- N₁₂H₁₀(001) surface [P2₁/c]: ML-r2SCAN+rVV10 ionization energy 6.3 eV
- La0.5Bi0.5ScO3/NaNb0.5Sb0.5O3 on Ba0.5Sr0.5Hf0.25Sn0.75O3(001): an ML model of a dielectric-dependent hybrid + SOC (remark: this method failed a lab check) hole barrier from the first layer into the second 0.9 eV
- Ba2La12Al5 [R-3m], Al and La on each other's sites, charge: 0: ML-r2SCAN energy to exchange two nearby atoms 0.8 eV
- R-3m BaNiF6(10-10) on Pm-3m CsPbCl3(100): ML-r2SCAN+rVV10 with HSE06 band edges valence offset (film less substrate) -4.2 eV
- Rb₃SbTe₃ [P2₁3]: ML-r2SCAN and r2SCAN+rVV10 electronic permittivity 4.6
- Al4Sb3As [I-42m], (001) surface: ML-r2SCAN surface energy 0.9 J/m2
- β-Ga₂O₃/β-Al₀.₅In₀.₅GaO₃ heterojunction (substrate: β-Ga₂O₃(2̄01)): an ML model of a dielectric-dependent hybrid + SOC (remark: this method failed a lab check) hole barrier from the first layer into the second -0.4 eV
- melt-quenched amorphous As₉Ge₆₅Te₂₆: ML-r2SCAN with HSE06's shift (remark: a learned potential made the glass; this method failed a lab check) estimated Tauc gap 0.3 eV
- SrAs2O6 [P63/mcm], neutral O vacancy, O-rich: ML-r2SCAN formation energy 4.0 eV
- Y3WO6 [R-3], neutral W vacancy, W-rich: ML-r2SCAN+U formation energy 1.6 eV
- Cu₂Zn₃O₄ [Pmc2₁]: ML-r2SCAN bulk modulus 120 GPa
- GaN(0001̄) covered by AuGa: ML-r2SCAN with HSE06 band edges (remark: this method failed a lab check) electron barrier 1.1 eV
- a-SiO₂/(Ga,Sc)Ox/a-HfO₂ (Ga:Sc = 75:25 in the interlayer): ML-r2SCAN (remark: a learned potential made the glass; this method failed a lab check; the HfO2 is largely crystalline) threshold shift 0.05 V
- KNa₄NbZn₃OF₁₄ [C2]: ML-r2SCAN hole mass 4 m_e
- melt-quenched amorphous Al₀.₅₁Si₀.₂₄Y₀.₁₃B₀.₁₂O₁.₆₂: ML-r2SCAN with HSE06's shift (remark: a learned potential made the glass; this method failed a lab check) estimated Tauc gap 6.3 eV
- CaNi₄As₃ [P4/mmm]: ML-r2SCAN bulk modulus 112 GPa